## magnesium oxide (P6$_3$/mmc), native O interstitial ($\mathrm{O_{i}}$)
ML-DFT-HSE06 results
remark: further charges may be stable
transition level below conduction band (0/-1): 2.2 eV

## zinc molybdenum oxide Zn$_2$Mo$_3$O$_8$ (P6$_3$mc), Co replacing Mo ($\mathrm{Co_{Mo}}$)
ML-r2SCAN with HSE06 band edges results
remark: further charges may be stable
transition level below conduction band (0/-1): 1.3 eV